Formula, Functional, Remark, n-type Schottky barrier height [eV]
CoIn3/diamond(110) interface, ML-r²SCAN with HSE06 band edges, this method failed a lab check, 4.1